Machine-learning estimates, not calculations

Calculations on a LaOS(110)/MgBr2(0001) stack with ML-r2SCAN+rVV10 yield a work of separation of 0.3 J m-2.

Calculations on a La3TaO7(001)/Cu3TaS4(110) stack with ML-r2SCAN+rVV10 yield a work of separation of 0.9 J m-2.

Calculations on a PtIn2(111)/TaN(10-10) (P-62m) stack with ML-r2SCAN+rVV10 yield a work of separation of 2.4 J m-2.

Calculations on a Sr2Ge(001)/Sr4P2O(110) stack with ML-r2SCAN+rVV10 yield a work of separation of 0.7 J m-2.

With ML-r2SCAN+rVV10, we obtain for a MgF2(100)/GaS(0001) stack a work of separation of 0.2 J m-2.

With ML-r2SCAN+rVV10, we obtain for a NdSb(100)/W5Si3(100) stack a work of separation of 1.8 J m-2.

With ML-r2SCAN+rVV10, we obtain for a BaMoO3(110)/AgGaS2(103) stack (remark: this method failed a lab check: work of separation) a work of separation of 1.3 J m-2.

With ML-r2SCAN+rVV10, we obtain for a VB2(10-11)/ZrPtGe(001) stack a work of separation of 3 J m-2.

Calculations on a Ta(110)/TiRu(100) stack with ML-r2SCAN+rVV10 yield a work of separation of 5.2 J m-2.

Calculations on Fd-3m LuIr2(111) on C2/m Ta2Te3(20-1) with ML-r2SCAN+rVV10 yield a work of separation of 1.6 J m-2.

With ML-r2SCAN+rVV10, we obtain for a KCl(100)/TiO2(100) (P42/mnm) stack a work of separation of 0.4 J m-2.

Calculations on a TiH2(112)/Sr2B2O5(001) stack with ML-r2SCAN+rVV10 (remark: this method failed a lab check: work of separation) yield a work of separation of 1.3 J m-2.

Calculations on a PaAs2(001)/K2Se(110) stack with ML-r2SCAN+rVV10 (remark: this method failed a lab check: work of separation) yield a work of separation of 0.5 J m-2.

Calculations on a CaWO4(112)/Ag2BaSnS4(001) stack with ML-r2SCAN+rVV10 yield a work of separation of 0.8 J m-2.

With ML-r2SCAN+rVV10, we obtain for a TiTe2(0001)/Rh(110) stack a work of separation of 1.9 J m-2.

Calculations on a Ti2O(10-10)/SrS2(100) stack with ML-r2SCAN+rVV10 (remark: this method failed a lab check: work of separation) yield a work of separation of 3.8 J m-2.

Calculations on a NbSi2(10-10)/YVO4(110) stack with ML-r2SCAN+rVV10 (remark: this method failed a lab check: work of separation) yield a work of separation of 1.5 J m-2.

Calculations on a TaB2(0001)/PtSi(101) stack with ML-r2SCAN+rVV10 yield a work of separation of 4.3 J m-2.

With ML-r2SCAN+rVV10, we obtain for a CuSe2(010)/Re(0001) stack a work of separation of 2.4 J m-2.

With ML-r2SCAN+rVV10, we obtain for a K(110)/Nb(110) stack a work of separation of 0.8 J m-2.

With ML-r2SCAN+rVV10, we obtain for an Y4C5(010)/PrCd(100) stack a work of separation of 2.4 J m-2.

With ML-r2SCAN+rVV10, we obtain for an Ag(110)/MgBr2(0001) stack (remark: this method failed a lab check: work of separation) a work of separation of 0.4 J m-2.

With ML-r2SCAN+rVV10, we obtain for a TaNi3(010)/LiZn(110) stack a work of separation of 3.2 J m-2.

Calculations on Pm-3m SmRh(111) on Fddd Sc2Te3(001) with ML-r2SCAN+rVV10 (remark: this method failed a lab check: work of separation) yield a work of separation of 1.8 J m-2.